Q: What does ML-r2SCAN+rVV10 give for Sn3Bi (space group Fm-3m)?
A: The formation energy is 0.16 eV/atom.

Task: estimate the ML-r2SCAN meta-GGA result for CoRuRh2 (space group Pmmm).
Answer: formation energy 0.07 eV/atom